Surrogate-model predictions

1. TiAl3-type NbGa₃ (101) grown on Fe2P-type Pd₂Si (101̄0): ML-estimated r2SCAN+rVV10 ideal work of separation (W_sep) 3.1 J/m2
2. hexagonal LiPd (101̄1) grown on monoclinic MoO₂ (010): ML-estimated r2SCAN+rVV10 ideal work of separation (W_sep) 1.79 J/m2
3. I4/mcm CuAl2(211) on Fm-3m K2Te(110): ML-estimated r2SCAN+rVV10 (remark: this method failed a lab check: work of separation) ideal work of separation (W_sep) 0.65 J/m2
4. antifluorite Ir₂P (100) grown on cubic RbF (100): ML-estimated r2SCAN+rVV10 (remark: this method failed a lab check: work of separation) ideal work of separation (W_sep) 0.53 J/m2
5. Fm-3m HoAs(100) on C2221 BaNb2O6(021): ML-estimated r2SCAN+rVV10 (remark: this method failed a lab check: work of separation) ideal work of separation (W_sep) 0.69 J/m2
6. cubic CaF₂ (110) grown on orthorhombic CaTiO₃ (100): ML-estimated r2SCAN+rVV10 ideal work of separation (W_sep) 0.98 J/m2
7. P63/mmc TiSe(10-10) on P42/mmc PtS(101): ML-estimated r2SCAN+rVV10 (remark: this method failed a lab check: work of separation) ideal work of separation (W_sep) 1.73 J/m2
8. Fm-3m Th(110) on Fm-3m HfN(100): ML-estimated r2SCAN+rVV10 ideal work of separation (W_sep) 1.99 J/m2
9. cubic HoTl (110) grown on rhombohedral perovskite LaCuO₃ (101̄4): ML-estimated r2SCAN+rVV10 ideal work of separation (W_sep) 4.46 J/m2
10. face-centered cubic Pt (100) grown on defect chalcopyrite ZnIn₂Te₄ (100): ML-estimated r2SCAN+rVV10 (remark: this method failed a lab check: work of separation) ideal work of separation (W_sep) 2.32 J/m2
11. Pa-3 PtAs2(110) on Fm-3m PbS(110): ML-estimated r2SCAN+rVV10 ideal work of separation (W_sep) 0.95 J/m2
12. Fd-3m YRh2(110) on Fm-3m Ag(100): ML-estimated r2SCAN+rVV10 ideal work of separation (W_sep) 2.47 J/m2
13. tetragonal TiAl₃ (101) grown on orthorhombic SrV₂O₆ (001): ML-estimated r2SCAN+rVV10 (remark: this method failed a lab check: work of separation) ideal work of separation (W_sep) 2.03 J/m2
14. TiSi₂ (001) [Fddd] grown on cubic ScPt₃ (111): ML-estimated r2SCAN+rVV10 ideal work of separation (W_sep) 4.27 J/m2
15. cubic AlAs (111)A grown on rhombohedral KPrTe₂ (0001): ML-estimated r2SCAN+rVV10 ideal work of separation (W_sep) 0.31 J/m2
16. Fm-3m CaSe(100) on F-43m VFeSb(110): ML-estimated r2SCAN+rVV10 ideal work of separation (W_sep) 0.86 J/m2